Surrogate-model predictions

crystal; symmetry; case; method; remark; result
alpha-quartz SiO2; P3221; Te on O's site next to interstitial K; ML-predicted HSE06; shallow levels aren't counted; transition level above valence band (+1/-1) 6.06 eV
4H-SiC; -; substitutional Al on the C site paired with substitutional Pt on the C site; ML-estimated HSE06; shallow levels aren't counted; transition level above valence band (+2/+1) 0.74 eV
2H-MoS₂; -; substitutional Cl on the S site paired with substitutional O on the S site; ML-HSE06; shallow levels aren't counted; transition level above valence band (+1/0) 0.88 eV
ceria (CeO2); Fm-3m; Cl on O's site next to interstitial Mn; surrogate HSE06; shallow levels aren't counted; transition level above valence band (+1/0) 3.1 eV